Approximate values from a learned model for known or invented materials (not first-principles results).

* BaMgZnF6 in Imma: ML-r2SCAN Poisson ratio 0.309